Approximate values from a learned model:

Gd<sub>3</sub>Y<sub>5</sub>O<sub>12</sub> in R-3 was studied in ML-DD-r²SCANH, where its estimated energy band gap equals 6.6 eV.
Within ML-r²SCAN, a (0001)-oriented YCu<sub>2</sub>As<sub>2</sub> surface in P-3m1 is found to have a WF of 5.3 eV.
Within ML-r²SCAN, amorphous silicon aluminum tantalum oxynitride (Si<sub>0.76</sub>Al<sub>0.13</sub>Ta<sub>0.11</sub>O<sub>1.28</sub>N<sub>0.473</sub>) (remark: a learned potential made the glass) is found to have an energy of formation (E<sub>form</sub>) of -2.3 eV atom⁻¹.
Na<sub>2</sub>PtTe<sub>3</sub> in P-1 was studied in ML-r²SCAN+rVV10, where its estimated energy band gap equals 0.3 eV.
Within ML-r²SCAN+rVV10, ML WSSe (S side down)/Co(0001) is found to have a work of adhesion W<sub>adh</sub> for rigid separation of 1.1 J/m^2.
Within ML-HSE06+SOC, the junction between GaAs<sub>1−x</sub>P<sub>x</sub> (x = 0.1875) and Al<sub>x</sub>Ga<sub>1−x</sub>As (x = 0.875), coherently strained to (001)-oriented GaP<sub>0.9375</sub>Sb<sub>0.0625</sub> (remark: this method failed a lab check) is found to have a conduction-band edge of Al<sub>0.875</sub>Ga<sub>0.125</sub>As above that of GaAs<sub>0.8125</sub>P<sub>0.1875</sub> of -0.4 eV.
Within ML-r²SCAN+rVV10 with HSE06 band edges, R-3c IrF3(10-14) on P-62m SrAs(10-10) is found to have a valence-band edge of IrF<sub>3</sub> above that of SrAs of -0.6 eV.
Ba2Sc2Sb2S in I4/mmm was studied in ML-r²SCAN+rVV10, where its shear modulus equals 25 GPa.
Na<sub>2</sub>MgCl<sub>6</sub> in Immm was studied in ML-r²SCAN+U+rVV10, where its conduction-band effective mass equals 1.7 m0.
Within ML-r²SCAN, a pair of Mg_Zr and Zr_Mg antisite defects in Mg<sub>2</sub>ZrO<sub>4</sub> in I-42m (charge: 0) is found to have a close anti-site pair energy of 1.0 eV.
Within ML-r²SCAN, a (301)-oriented CdBi<sub>2</sub> surface in I4/mmm is found to have a DFT-r2SCAN adsorption energy of atomic hydrogen of 0.5 eV.
Within ML-r²SCAN, Sc<sub>2</sub>Ir<sub>5</sub>InB<sub>2</sub> in P4/mbm is found to have a plasma frequency ω<sub>p</sub> of 2.2 eV.